Estimated by a model fitted to DFT

* ceria (CeO2) (Fm-3m), C on O's site next to Ni on Ce's site: ML-HSE06 binding energy (positive if they attract) (C_O(-2) + Ni_Ce(-2) → C_O–Ni_Ce(-4)) 0.31 eV
* monoclinic O2Zr (#14), F-As pair (F_O–As_O): ML-predicted HSE06 binding energy (positive if they attract) (As_O(+3) + F_O(+1) → As_O–F_O(+4)) -0.18 eV